The following values are all machine-learning estimates of the named functional's results, rather than calculations or measurements. Some random noise has been added.

Using ML-predicted r²SCAN, we find that the segregation energy (best interface site versus semiconductor bulk, negative values favour pile-up) for the C_i defect at the plane of contact between TiB (relaxed from COD 9008946) and Si(110) (remark: an idealized interface) is about -2.96 eV.
For the Eb (neutral pair from neutral constituents, energy released on pairing) of the (Mg_Ge + Na_i) complex in zinc-blende Si0.5Ge0.5 (No. 216, an ordered alloy), ML-predicted HSE yields 2.3 eV.
For reference, the ML-predicted r²SCAN relaxed separation work for the interface between CuAu(101) and HfO$_2$(101) (tetragonal zirconia structure) containing boron at 1/3 monolayer coverage (remark: not checked against measurements) is 0.86 J m⁻².
Result for interstitial O next to interstitial Zn in 3C-SiC (F-43m), ML-predicted HSE level, binding energy (positive if they attract) (between neutral defects): 1.7 eV.
The ML-predicted HSE number for the interstitial trapping energy of interstitial palladium attached to the As3V cluster in diamond cubic Si (Fd-3m) (remark: all defects neutral) is 2.79 eV.
Applied to the Pt(111)/Al$_2$SiO$_5$(001) (andalusite structure) interface after the addition of titanium at 0.94 monolayer coverage (remark: this method failed a lab check: a work of adhesion's change between two substrates), ML-predicted r²SCAN+rVV10 gives the work of separation (relaxed separated slabs minus the joined interface, per unit area, with the impurity on its preferred side) as 1.5 J m⁻².
Based on ML-predicted r²SCAN, the relaxed work of separation for an overlayer of Ag(001) on Nb$_2$O$_5$(111) (B-type pentoxide structure) with oxygen at a coverage of 0.25 ML at the buried interface (remark: not checked against measurements) is estimated at about 1.01 J m⁻².
Within ML-predicted r²SCAN, the bulk-to-interface segregation energy for aluminum at an interstitial site at the interface that Si(110) forms with Er$_3$Si$_5$ (AlB2 type with ordered vacancies) (remark: an idealized interface) comes to -2.8 eV.
Based on ML-predicted r²SCAN, the segregation energy (energy change on moving the dopant from inside the semiconductor to its most stable interface site) for aluminum on the Ge sublattice sitting between the NiSi$_2$ (fluorite type) film and the Ge(111) surface (remark: an idealized interface) is estimated at -1.1 eV.
Our ML-predicted HSE estimate of the pair binding energy for neutral defects (energy released on pairing) for the Liᵢ–C_O center in monoclinic Ga₂O₃ is 2.0 eV.
Note that the ML-predicted HSE binding energy (positive if they attract) (between neutral defects) for a complex of an interstitial platinum atom and an interstitial tungsten atom in zinc-blende Si0.5Ge0.5 (F-43m, No. 216, ordered alloy structure) is about 1.0 eV.
For reference, the ML-predicted r²SCAN interface segregation energy for the a-Ti$_{0.8}$Zr$_{0.2}$O$_2$/Ge(100) heterointerface hosting one nitrogen atom in an interstitial position (remark: an idealized interface; a learned potential made the glass) is -1.9 eV.
Applied to the nearest-neighbour configuration of an extra sulfur atom on the monolayer and one hydrogen atom adsorbed on the sheet in 1L WSe$_2$, ML-predicted HSE gives the pair binding energy (energy of the isolated neutral defects minus that of the neutral pair) as 1.3 eV.
Within the ML-predicted r²SCAN+rVV10 approximation, the relaxed separation energy per unit area for the Mo(110)/SiO$_2$(0001) (quartz structure) junction incorporating boron at 0.55 monolayer coverage (remark: this method failed a lab check: a work of adhesion's change between two substrates) takes the value 0.2 J m⁻².
The short answer is that the ML-predicted HSE binding energy (positive if they attract) (between neutral defects) for Au at an interstitial site next to a Bi substitutional on O (Auᵢ–Bi_O) in hafnon (HfSiO₄) is about 2.1 eV.
If you need the binding energy (positive if they attract) (between neutral defects) for rhenium replacing hafnium adjacent to an interstitial vanadium atom in HfSiO₄ (hafnium orthosilicate) (No. 141), ML-predicted HSE gives about 7.4 eV.
